Estimates for ideal, clean interfaces

P4/mmm NbIr(101) on P4/mbm Nb3Si2(110) by ML-estimated r2SCAN+rVV10 -> work of separation 4.58 J/m^2
MgAu(111) (Pm3̄m) covered by Ni₃Si(110) (Pm3̄m) by ML-estimated r2SCAN+rVV10 -> work of separation 2.92 J/m^2